Machine-learning estimates, not calculations

Crystal	Theory	Remark	Separation work [J/m²]
Fm-3m Ir(100) on I4/mmm Ba4Sb2O(101)	estimated r2SCAN+rVV10	this method failed a lab check: work of separation	2.2
Ca(100) (Fm3̄m)/Mg(0001) (P6₃/mmc)	estimated r2SCAN+rVV10	-	1.1
ScS(100) (Fm3̄m)/V₂AlC(0001) (P6₃/mmc)	estimated r2SCAN+rVV10	-	2.6
ZnGa₂O₄(111) (Fd3̄m)/MgBe₂N₂(0001) (P3̄m1)	estimated r2SCAN+rVV10	-	2.7